crystal  space group  method  electron effective mass in the ab plane [m₀]
Ni2Mn3O8  R-3m  ML-r2SCAN+U  1.26
NaLaSe2  R-3m  ML-r2SCAN+rVV10  0.54
ordered Cs<sub>1.5</sub>K<sub>0.5</sub>TeO<sub>4</sub>  P-3m1  ML-r²SCAN  0.56
BaNaAgGeS<sub>4</sub>  P4<sub>2</sub>/nnm  ML-r²SCAN  0.45
Cs<sub>6</sub>HgF<sub>8</sub>  P-3m1  ML-r²SCAN  0.81
K<sub>2</sub>BaSr<sub>3</sub>CaSb<sub>4</sub>  P-4m2  ML-r2SCAN+rVV10  0.54
Rb6Sb2TeSeS6  P-3m1  ML-r2SCAN+rVV10  0.83
GaTeAt  P3m1  ML-r2SCAN+rVV10  0.213
RbNaTeO4  I-4  ML-r²SCAN  0.72
CsMnGdCl<sub>6</sub>  P312  ML-r2SCAN+rVV10  36
PuPoO<sub>4</sub>  I4<sub>1</sub>/amd  ML-r2SCAN+U  13.0
TlYMgBr<sub>6</sub>  P312  ML-r2SCAN+rVV10  1.72
FrSc2TlSeS3  P-6m2  ML-r²SCAN  0.77
Fr<sub>2</sub>NaNi<sub>2</sub>F<sub>7</sub>  I4/mmm  ML-r2SCAN+U  4.2
KLiO  P4/nmm  ML-r²SCAN  0.50
BiErMoO<sub>6</sub>  P3  ML-r²SCAN  1.97